Estimated by a model fitted to DFT

wurtzite ZnO (P63mc), C on Zn's site next to S on O's site
functional: ML-predicted HSE06 hybrid DFT
binding energy (positive if they attract) (Fermi level at the valence band's top): 0.64 eV

monoclinic ZrO2 (P21/c), La on Zr's site next to Na on Zr's site
functional: estimated HSE06 hybrid DFT
binding energy (positive if they attract) (Fermi level at the conduction band's bottom): -0.33 eV

hafnium zirconate (Pc), N at an interstitial site adjacent to a native O interstitial, an ordered alloy
functional: estimated HSE06 hybrid DFT
binding energy (positive if they attract) (N_i(+2) + O_i(0) → N_i–O_i(+2)): 0.67 eV

gallium mononitride, Sr-for-Ga substitution adjacent to a Zr-for-Ga substitution
functional: ML-HSE06 hybrid DFT
binding energy (positive if they attract) (Fermi level at the conduction band's bottom): 0.54 eV

BN (F-43m), P on B's site next to Si on B's site
functional: estimated HSE06 hybrid DFT
binding energy (positive if they attract) (Fermi level at the conduction band's bottom): 1.75 eV

hafnon (hafnium(IV) silicate), Ga-for-Si substitution adjacent to a Sn-for-Si substitution
functional: surrogate HSE06 hybrid DFT
binding energy (positive if they attract) (Ga_Si(-1) + Sn_Si(0) → Ga_Si–Sn_Si(-1)): -0.03 eV

beta-Si3N4 (P63/m), B on Si's site next to interstitial Na
functional: surrogate HSE06 hybrid DFT
binding energy (positive if they attract) (Fermi level at mid-gap): 1.05 eV

wurtzite beryllium monoxide (P6_3mc), Ba-for-Be substitution adjacent to a S-for-O substitution
functional: ML-predicted HSE06 hybrid DFT
binding energy (positive if they attract) (Fermi level at the conduction band's bottom): 0.85 eV

aluminium arsenide, Ca-for-Al substitution adjacent to an Al monovacancy
functional: ML-predicted HSE06 hybrid DFT
binding energy (positive if they attract) (Ca_Al(-1) + v_Al(-1) → Ca_Al–v_Al(-2)): 0.23 eV

o-hafnium(IV) oxide (Pca2_1), Y-for-Hf substitution adjacent to a Hf monovacancy
functional: ML-estimated HSE06 hybrid DFT
binding energy (positive if they attract) (Y_Hf(-1) + v_Hf(-4) → Y_Hf–v_Hf(-5)): -0.44 eV

4H-carborundum, Sb-for-C substitution adjacent to a Zn-for-C substitution
functional: ML-HSE06 hybrid DFT
binding energy (positive if they attract) (Sb_C(+1) + Zn_C(-2) → Sb_C–Zn_C(-1)): 0.77 eV

germanium, substitutional Sb adjacent to Fe at an interstitial site
functional: surrogate HSE06 hybrid DFT
binding energy (positive if they attract) (Sb_Ge(+1) + Fe_i(+1) → Sb_Ge–Fe_i(+2)): -0.28 eV